Machine-learning estimates, not calculations

| crystal | method | work of separation [J/m²] |
|---|---|---|
| film of Ti(10-11) on In(101) | ML-r2SCAN+rVV10 | 2.8 |